ML-r²SCAN gives Ta dissolved in Pd at 650 K a free energy change per solute atom on segregation from the bulk to grain boundaries of -0.04 eV.
ML-r2SCAN+rVV10 with HSE06 band edges predicts that a CaTi<sub>2</sub>O<sub>4</sub>(001) contact to In<sub>4</sub>Sn<sub>3</sub>O<sub>12</sub>(001) (remark: this method failed a lab check) has an n-type barrier height of -0.69 eV.
ML-r²SCAN gives La1 N2 Sc1 in P4/mmm, No. 123 an elastic shear modulus of 84 GPa.
ML-r²SCAN gives the (301) facet of Ba<sub>3</sub>V<sub>4</sub>PdO<sub>15</sub> in P2<sub>1</sub>2<sub>1</sub>2<sub>1</sub>, no. 19 an E<sub>surf</sub> of 0.68 J m-2.
ML-r2SCAN+rVV10 gives CsBeYTe<sub>3</sub> in Cmcm, no. 63 an average electron effective mass of 0.55 mₑ.
ML-r2SCAN+rVV10 gives a Cr<sub>3</sub>C<sub>2</sub>(001)/rhombohedral LaAlO<sub>3</sub>(10-14) stack (remark: this method failed a lab check) a W<sub>sep</sub> of 2.22 J m-2.
an ML model of a learned potential predicts that a-Ge<sub>0.79</sub>Ga<sub>0.13</sub>Sb<sub>0.08</sub> has a volumetric mass density of 4.97 g/cm³.
ML-HSE06 with spin-orbit coupling where it matters, over all directions predicts that SrSn4O9 in P321 has an average electron effective mass of 0.32 mₑ.